A fitted model's guesses for real and hypothetical materials (not simulated directly).

With ML-r2SCAN meta-GGA, we obtain for triclinic As1 Ca1 Co2 Si1 (P-1, No. 2) a cohesive energy of 4.36 eV/atom.
Calculations on tetragonal Ac2 Sr1 Te4 (I-42d, No. 122) with ML-r2SCAN+rVV10 yield a cohesive energy of 4.79 eV/atom.